Estimates, from a fitted model

Columns: ML-estimated bulk modulus [gigapascals]; ML-estimated melting point [kelvin]; ML-estimated total thermal conductivity [W m⁻¹ K⁻¹]
Zr0.4Ru0.6O2 (P42/mnm): 227, 1900, 10
AgInBr4: 14.0, 560, 0.47
Ni3Sb2: 131, 1300, 24
MgRuO3: 179, 1600, 6.6
CePt2.9S0.1Si: 136, 1700, 5.5
Hf0.1C0.9N0.927: 38.3, 890, 11
BOs2: 408, 2400, 28
Y0.06Lu1.94Ir2O7: 207, 2000, 3.7
EuCoS3: 71, 1300, 2.4
Al0.8Co6.004Fe0.316W0.88: 217, 1600, 19
Al5H7Ni3O14: 136, 1500, 6.4
Ho2Si4CO6: 124, 1800, 4.7
ZrB2S5: 30.9, 1200, 3.3
TeCl5: 8.5, 320, 0.9
CaTb2CuO5: 136, 2100, 2.5
NiO9: 15.6, 390, 3.5